Machine-learning estimates, not calculations

Calculations on a single Sn atom replacing Si and substitutional Ga on the O site on neighbouring sites in α-quartz SiO2 with surrogate HSE06 yield a complex binding energy, Ga_O(-1) + Sn_Si(-1) → Ga_O–Sn_Si(-2) of -0.3 eV.

With estimated HSE06, we obtain for a single C atom replacing Al and the Cr_i defect on neighbouring sites in alpha-Al2O3 in R-3c a binding energy for C_Al(+1) + Cr_i(+1) → C_Al–Cr_i(+2) of 1.41 eV.

Calculations on Cl occupying one S site paired with substitutional Sb on the W site at nearest-neighbour distance in bulk 2H-WS2 with ML-HSE06 yield a binding energy with the Fermi level at the valence band's top of 0.74 eV.

Calculations on the Hf_Sc-Si_Sc pair in cubic Sc2O3 in Ia-3 with estimated HSE06 yield a Fermi-level-dependent binding energy at the conduction band's bottom of 0.3 eV.